Output of a DFT surrogate for possibly hypothetical materials (not simulated directly).

CaMoO4 (space group #88), bromine substituting for oxygen / ML-r2SCAN with HSE06 band edges (remark: further charges may be stable) / acceptor ionization energy (0/-): 4.66 eV
Ca4Sb2O9 (space group P-3c1) / ML-HSE06 / static dielectric constant ε_0: 10.5
LaRh2P2 (space group #139), P–Rh antisite pair, charge: 0 / ML-r2SCAN / total energy change on exchanging the positions of two nearby atoms: 2.43 eV
TlPbAlF6 (space group Imma) / ML-DD-r2SCANH with spin-orbit coupling / estimated E_gap: 7.05 eV
NiFe2O4 (119) surface (space group #12), from the bulk band edges / ML-HSE06 / ionization energy: 6.89 eV
interface of β-Al0.25In0.5Ga1.25O3 with β-Al1.5Ga0.5O3 grown on β-Al0.5Ga1.5O3(001) / an ML model of a dielectric-dependent hybrid with spin–orbit coupling (remark: this method failed a lab check) / conduction band offset of β-Al1.5Ga0.5O3 with respect to β-Al0.25In0.5Ga1.25O3: 1.55 eV
interface of In0.5Ga0.5P with Si0.125Ge0.875 grown on In0.25Ga0.75As(110) / ML-HSE06 with spin–orbit coupling (remark: this method failed a lab check) / valence band offset of In0.5Ga0.5P with respect to Si0.125Ge0.875: -0.95 eV
Al15Ge16VO48 (11-20) surface (space group #149), from the bulk band edges / ML-HSE06 / ionization energy: 6.55 eV
6H SiC (10-10) on top of hexagonal BaAgSb (0001) / ML-r2SCAN+rVV10 with HSE06 band edges / valence band offset of SiC with respect to BaAgSb: -1.88 eV
GeAlCr2Te5 (space group #36) / ML-r2SCAN+rVV10 / formation enthalpy: -0.34 eV/atom
Y6Sc6ZnAu3C6 (space group #127) / ML-r2SCAN / bulk elastic modulus: 103 GPa
CoAl (110) deposited on V-terminated V3Si (001) / ML-r2SCAN+rVV10 (remark: this method failed a lab check) / interface separation energy: 4.00 J m⁻²
a-Ge15Te9Se76 / ML-r2SCAN with HSE06's shift (remark: a learned potential made the glass; this method failed a lab check) / estimated optical band gap E_g from the Tauc plot: 1.43 eV
KErO2 (space group #166), carbon substituting for oxygen / ML-r2SCAN with HSE06 band edges (remark: further charges may be stable; 4f levels left out) / acceptor ionization energy (0/-): 3.55 eV
LaMg6Zn4 (10-10) surface (space group #187) / ML-r2SCAN / E_vac − E_F: 3.41 eV
Mo (space group Im-3m), dilute Al solute / ML-r2SCAN / ΔH_sol (elemental solute reference): -0.65 eV
Ti5C4H (space group #87) / ML-r2SCAN / electrical resistivity at 300 K: 24.8 micro-ohm cm
amorphous Al73Si21Y6 oxide / ML-HSE06 (remark: a learned potential made the glass) / estimated band gap E_g including band-tail states: 5.45 eV
IrPt7 (001) surface (space group #139) / ML-r2SCAN / E_surf: 1.99 J m⁻²
2L-InSe2Cl / ML-r2SCAN+rVV10 (remark: this method failed a lab check) / separation energy per unit area: 0.273 J m⁻²
interface of β-Al0.25In0.25Ga1.5O3 with β-Al0.75In0.5Ga0.75O3 grown on β-In0.25Ga1.75O3(−201) / an ML model of a dielectric-dependent hybrid with spin–orbit coupling (remark: this method failed a lab check) / valence band offset of β-Al0.25In0.25Ga1.5O3 with respect to β-Al0.75In0.5Ga0.75O3: -0.13 eV
amorphous Y0.7La0.3O1.09N0.27 on top of GaN / ML-r2SCAN with hybrid band edges (remark: a learned potential made the glass; this method failed a lab check) / conduction band offset of Y0.7La0.3O1.09N0.27 with respect to GaN: 0.99 eV
ScGa3–InGaAs2 (001) interface / ML-r2SCAN with HSE06 band edges (remark: this method failed a lab check) / Schottky barrier Φ_n: -0.30 eV
Al2SeTe2 (space group I41md) / ML-r2SCAN and r2SCAN+rVV10 / static dielectric constant ε_0: 7.5
interface of β-Al0.5In0.25Ga1.25O3 with β-Al1.5Ga0.5O3 grown on β-Al0.75Ga1.25O3(−201) / an ML model of a dielectric-dependent hybrid with spin–orbit coupling (remark: this method failed a lab check) / conduction band offset of β-Al1.5Ga0.5O3 with respect to β-Al0.5In0.25Ga1.25O3: 1.01 eV
hexagonal Ru (10-11)/rhombohedral BaTiO3 (11-20) / ML-r2SCAN+rVV10 with HSE06 band edges (remark: this method failed a lab check) / Schottky barrier Φ_n: 0.31 eV
tetragonal SrMoO4 (101) on top of cubic GaSb (110) / ML-r2SCAN+rVV10 with HSE06 band edges / valence band offset of SrMoO4 with respect to GaSb: -3.75 eV
CdGa2Se2S2 (space group #5) / ML-r2SCAN and r2SCAN+rVV10 / static dielectric constant ε_0: 9.1
MnBr2·4H2O (space group P21/c), (010) surface, from the bulk band edges / ML-r2SCAN / ionization energy: 5.96 eV
Ca6B3C2SN2Cl5 (space group #2) / ML-r2SCAN / static dielectric constant ε_0: 8.5
Na3LiZn2GePSe4 (space group #146), T = 300 K / ML-r2SCAN+rVV10 / κ_L (isotopically pure): 1.21 W m-1 K-1
CdGa2SiAs4 (space group I-42m) / ML-r2SCAN+rVV10 (remark: without LO-TO splitting) / maximum zone-center phonon frequency (no LO-TO splitting): 394 cm-1